1. R-3m KLaTe2(01-12) on Pnma MgB4(001): ML-r2SCAN+rVV10 with HSE06 band edges valence band offset ΔEv (positive if lower in MgB4) -1.27 eV
2. CaCl2 (100) (Pnnm)/BeS (100) (F-43m) heterostructure: ML-r2SCAN+rVV10 with HSE06 band edges valence band offset ΔEv (positive if lower in BeS) -1.82 eV
3. SnO2 (100) (P42/mnm)/GeTe (100) (Fm-3m) heterostructure, coincidence cell 3: ML-r2SCAN+rVV10 with HSE06 band edges valence band offset ΔEv (positive if lower in GeTe) -3.65 eV
4. PbS (110) (Fm-3m)/FeSb (100) (F-43m) heterostructure: ML-r2SCAN+rVV10 with HSE06 band edges valence band offset ΔEv (positive if lower in FeSb) -0.11 eV
5. SrTe (100) (Fm-3m)/LaAlO3 (01-12) (R-3c) heterostructure: ML-r2SCAN+rVV10 with HSE06 band edges valence band offset ΔEv (positive if lower in LaAlO3) 2.00 eV
6. Cu2ZnSiTe4 (001) (I-42m)/GaAs (111)A (F-43m) heterostructure, coincidence cell 3: ML-r2SCAN+rVV10 with HSE06 band edges valence band offset ΔEv (positive if lower in GaAs) -0.35 eV
7. I-4 ZnGa2Te4(100) on R-3m RbDyS2(11-20), fit 2: ML-r2SCAN+rVV10 with HSE06 band edges (remark: 4f levels left out) valence band offset ΔEv (positive if lower in RbDyS2) 0.17 eV
8. Immm Na2PtO2(011) on P63/mmc WSe2(0001), fit 2: ML-r2SCAN+rVV10 with HSE06 band edges valence band offset ΔEv (positive if lower in WSe2) 0.38 eV
9. CdO (100) (Fm-3m)/CuInSe2 (110) (I-42d) heterostructure: ML-r2SCAN+rVV10 with HSE06 band edges valence band offset ΔEv (positive if lower in CuInSe2) -1.14 eV
10. BaSe (100) (Fm-3m)/ScF3 (110) (Pm-3m) heterostructure: ML-r2SCAN+rVV10 with HSE06 band edges valence band offset ΔEv (positive if lower in ScF3) 5.59 eV
11. WSe2 (0001) (P63/mmc)/NaBr (100) (Fm-3m) heterostructure: ML-r2SCAN+rVV10 with HSE06 band edges valence band offset ΔEv (positive if lower in NaBr) 1.83 eV
12. F-43m GaSb(111)A on P-3m1 BaMg2Bi2(0001): ML-r2SCAN+rVV10 with HSE06 band edges valence band offset ΔEv (positive if lower in BaMg2Bi2) 0.02 eV
13. BeSe (110) (F-43m)/WO3 (001) (P4/nmm) heterostructure: ML-r2SCAN+rVV10 with HSE06 band edges valence band offset ΔEv (positive if lower in WO3) 1.95 eV
14. Cs2PtC2 (11-20) (P-3m1)/InPS4 (100) (I-4) heterostructure: ML-r2SCAN+rVV10 with HSE06 band edges valence band offset ΔEv (positive if lower in InPS4) 2.57 eV
15. ZrMo2O8 (11-1) (C2/c)/RuAs2 (001) (Pnnm) heterostructure, coincidence cell 2: ML-r2SCAN+rVV10 with HSE06 band edges valence band offset ΔEv (positive if lower in RuAs2) -3.31 eV
16. CaCN2 (01-12) (R-3m)/AgSbF6 (100) (Ia-3) heterostructure: ML-r2SCAN+rVV10 with HSE06 band edges valence band offset ΔEv (positive if lower in AgSbF6) 2.54 eV
17. LaOBr (001) (P4/nmm)/HfPdSn (110) (F-43m) heterostructure: ML-r2SCAN+rVV10 with HSE06 band edges valence band offset ΔEv (positive if lower in HfPdSn) -3.72 eV
18. LaNbO4 (22-1) (C2/c)/SrV2O6 (001) (Pnma) heterostructure: ML-r2SCAN+rVV10 with HSE06 band edges valence band offset ΔEv (positive if lower in SrV2O6) 0.39 eV
19. CdTe (110) (F-43m)/GaN (10-10) (P63mc) heterostructure, coincidence cell 2: ML-r2SCAN+rVV10 with HSE06 band edges valence band offset ΔEv (positive if lower in GaN) 1.10 eV
20. Pmn21 Cu2CdSiSe4(010) on Pnnm CaBr2(010): ML-r2SCAN+rVV10 with HSE06 band edges valence band offset ΔEv (positive if lower in CaBr2) 2.09 eV
21. I4/mmm Ba2ZrO4(110) on P42/mnm TiO2(110), fit 2: ML-r2SCAN+rVV10 with HSE06 band edges valence band offset ΔEv (positive if lower in TiO2) 0.22 eV
22. LaP (100) (Fm-3m)/BaSnO3 (100) (Pm-3m) heterostructure: ML-r2SCAN+rVV10 with HSE06 band edges valence band offset ΔEv (positive if lower in BaSnO3) 3.04 eV
23. Fm-3m Rb2Te(110) on Pnma TcP3(100): ML-r2SCAN+rVV10 with HSE06 band edges valence band offset ΔEv (positive if lower in TcP3) -0.87 eV
24. NdScO3 (101) (Pnma)/BaSnO3 (100) (Pm-3m) heterostructure, coincidence cell 2: ML-r2SCAN+rVV10 with HSE06 band edges (remark: 4f levels left out) valence band offset ΔEv (positive if lower in BaSnO3) 0.32 eV
25. MgNb2O6 (100) (Pbcn)/SiO2 (001) (P41212) heterostructure: ML-r2SCAN+rVV10 with HSE06 band edges valence band offset ΔEv (positive if lower in SiO2) 0.60 eV
26. CdS (100) (F-43m)/B (10-11) (R-3m) heterostructure: ML-r2SCAN+rVV10 with HSE06 band edges valence band offset ΔEv (positive if lower in B) -1.55 eV
27. KI (100) (Fm-3m)/CuInS2 (101) (I-42d) heterostructure: ML-r2SCAN+rVV10 with HSE06 band edges valence band offset ΔEv (positive if lower in CuInS2) -1.23 eV
28. Li2O (111) (Fm-3m)/Rh2O3 (01-12) (R-3c) heterostructure, coincidence cell 2: ML-r2SCAN+rVV10 with HSE06 band edges valence band offset ΔEv (positive if lower in Rh2O3) -1.10 eV
29. SrMoO4 (001) (I41/a)/AlInAs2 (100) (P-4m2) [zincblende (110)] heterostructure: ML-r2SCAN+rVV10 with HSE06 band edges valence band offset ΔEv (positive if lower in AlInAs2) -3.99 eV
30. P21/c ZrO2(11-1) on F-43m AlAs(110): ML-r2SCAN+rVV10 with HSE06 band edges valence band offset ΔEv (positive if lower in AlAs) -3.16 eV
31. F-43m CdS(110) on Fd-3m Ge(110): ML-r2SCAN+rVV10 with HSE06 band edges valence band offset ΔEv (positive if lower in Ge) -2.01 eV
32. Fm-3m SnTe(100) on Fm-3m Mg2Si(110): ML-r2SCAN+rVV10 with HSE06 band edges valence band offset ΔEv (positive if lower in Mg2Si) 0.34 eV